Estimates for ideal, clean interfaces

- I4/mmm HfH2(101) on Fm-3m Cu(110): ML-r2SCAN+rVV10 work of separation (WoS) 2.57 J/m2
- Nb3Se4 (11-20) deposited on CaH2 (001): ML-r2SCAN+rVV10 (remark: this method failed a lab check: work of separation) work of separation (WoS) 0.62 J/m2
- I4/m Ti4O5(001) on P6/mmm ScB2(10-11): ML-r2SCAN+rVV10 work of separation (WoS) 2.76 J/m2
- Nb3S4 (11-20) deposited on Bi (01-12): ML-r2SCAN+rVV10 work of separation (WoS) 0.61 J/m2
- P63/mmc Ta2GaC(0001) on Fm-3m Li2S(110): ML-r2SCAN+rVV10 (remark: this method failed a lab check: work of separation) work of separation (WoS) 1.53 J/m2
- Bi2Te2S (0001) deposited on Bi2Te3 (0001): ML-r2SCAN+rVV10 work of separation (WoS) 0.3 J/m2
- CuTe (001) deposited on hexagonal ZnS (10-10) [4H polytype]: ML-r2SCAN+rVV10 (remark: this method failed a lab check: work of separation) work of separation (WoS) 0.26 J/m2
- CuAu (110) deposited on Nb2AlC (0001): ML-r2SCAN+rVV10 work of separation (WoS) 4.42 J/m2
- Cs2ZrCl6 (100) deposited on rhombohedral LaAlO3 (01-12): ML-r2SCAN+rVV10 work of separation (WoS) 0.63 J/m2
- Ni(111) on SnO2-ended BaSnO3(001) (cubic perovskite structure): ML-r2SCAN+rVV10 (remark: this method failed a lab check: a work of adhesion's change between two substrates) interfacial cleavage energy 2.02 J/m2
- Ir (111) deposited on TlAgTe (100): ML-r2SCAN+rVV10 (remark: this method failed a lab check: work of separation) work of separation (WoS) 1.7 J/m2
- TaSb2 (10-1) deposited on Li2CN2 (101): ML-r2SCAN+rVV10 (remark: this method failed a lab check: work of separation) work of separation (WoS) 0.38 J/m2
- TaN (10-11) [P-62m] deposited on InTaO4 (110): ML-r2SCAN+rVV10 (remark: this method failed a lab check: work of separation) work of separation (WoS) 2.17 J/m2
- NbRu (111) deposited on Ni3Sn4 (20-1): ML-r2SCAN+rVV10 work of separation (WoS) 3.59 J/m2
- F-43m GaSb(110) on I-42d CuInS2(101): ML-r2SCAN+rVV10 work of separation (WoS) 0.74 J/m2
- P4/mcc TaTe4(110) on I4/mmm In(001): ML-r2SCAN+rVV10 work of separation (WoS) 0.59 J/m2
- MgBr2 (0001) deposited on TlErS2 (0001): ML-r2SCAN+rVV10 work of separation (WoS) 0.16 J/m2
- NbPd3 (001) deposited on LiTl (100): ML-r2SCAN+rVV10 work of separation (WoS) 2.19 J/m2
- TiB (001) deposited on Ba2In2O5 (100): ML-r2SCAN+rVV10 (remark: this method failed a lab check: work of separation) work of separation (WoS) 5.28 J/m2
- Fe (100) deposited on ZrSe3 (001): ML-r2SCAN+rVV10 (remark: this method failed a lab check: work of separation) work of separation (WoS) 1.69 J/m2
- Nb3Al2C (110) deposited on ZnAl2S4 (110): ML-r2SCAN+rVV10 (remark: this method failed a lab check: work of separation) work of separation (WoS) 2.17 J/m2
- Fm-3m NaI(100) on P4/nmm Ba2OTe(001): ML-r2SCAN+rVV10 work of separation (WoS) 0.23 J/m2
- SrTa2O6 (100) deposited on AlGaAs2 (100) [zincblende (110)]: ML-r2SCAN+rVV10 work of separation (WoS) 1.45 J/m2
- RbF (100) deposited on Bi2MoO6 (100): ML-r2SCAN+rVV10 work of separation (WoS) 0.5 J/m2
- NiSi2 (110) deposited on SrRuO3 (010): ML-r2SCAN+rVV10 work of separation (WoS) 2.53 J/m2
- Fm-3m Ir(111) on Pm-3m TiRu(100): ML-r2SCAN+rVV10 work of separation (WoS) 5.85 J/m2
- ZrB2 (0001) deposited on OsAl2 (001): ML-r2SCAN+rVV10 (remark: this method failed a lab check: work of separation) work of separation (WoS) 3.95 J/m2
- Ce(001) on Y2SiO5(001) (X2 oxyorthosilicate structure): ML-r2SCAN+rVV10 (remark: this method failed a lab check: a work of adhesion's change between two substrates) interfacial cleavage energy 1.47 J/m2
- MoP (10-11) deposited on MgBr2 (0001): ML-r2SCAN+rVV10 (remark: this method failed a lab check: work of separation) work of separation (WoS) 0.4 J/m2
- BaTe (100) deposited on CdP2 (010): ML-r2SCAN+rVV10 work of separation (WoS) 0.59 J/m2
- Pm-3m FeRh(110) on F-43m InAs(110): ML-r2SCAN+rVV10 (remark: this method failed a lab check: work of separation) work of separation (WoS) 2.01 J/m2
- TiB (210) deposited on Pd3S (001): ML-r2SCAN+rVV10 work of separation (WoS) 3.54 J/m2